# Surrogate-model predictions for materials that may not exist

| Crystal | Space group | Theory | Bulk modulus B$_0$ [GPa] |
|---|---|---|---|
| Sr$_3$In$_2$P$_4$ | C2/c | ML-r2SCAN meta-GGA | 47.1 |
| Ca3Y5Ag3Sn7S16 | P-4m2 | ML-r2SCAN meta-GGA | 63 |